Surrogate-model predictions

## CuPd(110) coating on ZrO2-terminated cubic perovskite-structured BaZrO3(001)
estimated r2SCAN+rVV10 results
remark: this method failed a lab check: a work of adhesion's change between two substrates
work of interfacial separation per unit area: 1.35 J/m^2

## hexagonal NbN(10-10)/Ag3PS4(100) interface
estimated r2SCAN+rVV10 results
remark: this method failed a lab check: work of separation
interface separation energy: 0.79 J/m^2

## PdSb2(100)/NdPt2(111) interface
estimated r2SCAN+rVV10 results
interface separation energy: 2.29 J/m^2

## LaNi2(110)/AgCoO2(0001) interface
estimated r2SCAN+rVV10 results
remark: this method failed a lab check: work of separation
interface separation energy: 3.84 J/m^2

## β-W(111)/YbPd(110) interface
estimated r2SCAN+rVV10 results
interface separation energy: 3.22 J/m^2

## Fm-3m Au(100) on R-3m RbErS2(0001)
estimated r2SCAN+rVV10 results
remark: this method failed a lab check: work of separation
interface separation energy: 0.39 J/m^2

## bcc W(100)/CrO2(101) interface
estimated r2SCAN+rVV10 results
interface separation energy: 3.79 J/m^2

## PtCoO2(11-20)/ZrSi2(021) interface
estimated r2SCAN+rVV10 results
interface separation energy: 3.06 J/m^2

## TaMoN(001)/SrTl(100) interface
estimated r2SCAN+rVV10 results
interface separation energy: 1.25 J/m^2

## ScAl3(111)/Ti3InN(100) interface
estimated r2SCAN+rVV10 results
interface separation energy: 2.68 J/m^2

## Ni(001) on GaN(10−10) (wurtzite structure)
estimated r2SCAN+rVV10 results
remark: this method failed its lab check
work of interfacial separation per unit area: 2.84 J/m^2

## V2GaC(0001)/DyNiSb(110) interface
estimated r2SCAN+rVV10 results
remark: this method failed a lab check: work of separation
interface separation energy: 3.2 J/m^2

## LaPd3(110)/TiRu(110) interface
estimated r2SCAN+rVV10 results
interface separation energy: 4.04 J/m^2

## La2O2S(01-11)/RbF(100) interface
estimated r2SCAN+rVV10 results
interface separation energy: 0.51 J/m^2

## Ag3Sn(001)/AuI(001) interface
estimated r2SCAN+rVV10 results
remark: this method failed a lab check: work of separation
interface separation energy: 0.33 J/m^2

## Pm-3n Nb3Sn(110) on Fm-3m DyH2(110)
estimated r2SCAN+rVV10 results
interface separation energy: 2.39 J/m^2

## ZrGe(110)/LaOBr(001) interface
estimated r2SCAN+rVV10 results
remark: this method failed a lab check: work of separation
interface separation energy: 0.47 J/m^2

## Ni2Si(101)/RbSmS2(0001) interface
estimated r2SCAN+rVV10 results
remark: this method failed a lab check: work of separation
interface separation energy: 0.45 J/m^2

## NbGa3(001)/WB(112) interface
estimated r2SCAN+rVV10 results
interface separation energy: 3.71 J/m^2

## V(110) coating on β-YF3-structured YF3(111)
estimated r2SCAN+rVV10 results
remark: this method failed a lab check: a work of adhesion's change between two substrates
work of interfacial separation per unit area: 1.14 J/m^2

## NdGa2(0001)/ZrSi2(010) interface
estimated r2SCAN+rVV10 results
interface separation energy: 3.25 J/m^2

## LiCl(100)/AgInTe2(110) interface
estimated r2SCAN+rVV10 results
interface separation energy: 0.19 J/m^2

## ScPO4(110)/KH(100) interface
estimated r2SCAN+rVV10 results
interface separation energy: 0.3 J/m^2

## NbAs(103)/GaAs(110) interface
estimated r2SCAN+rVV10 results
remark: this method failed a lab check: work of separation
interface separation energy: 0.82 J/m^2